* Fm-3m GeTe(111)/F-43m InP(111)A, fit 3: ML-r2SCAN+rVV10 with HSE06 band edges valence offset (film less substrate) 0.9 eV
* ZrH contact to O-terminated diamond(100): ML-r2SCAN with HSE06 band edges (remark: this method failed a lab check) electron barrier 3.5 eV
* Tl(NH<sub>3</sub>)<sub>2</sub>Cl [C2/c]: ML-r2SCAN+rVV10 mean electron mass 0.9 electron masses
* P4/nmm SrTiN<sub>2</sub>(001)/Pnma YCuS<sub>2</sub>(100): ML-r2SCAN+rVV10 with HSE06 band edges valence offset (film less substrate) 1.1 eV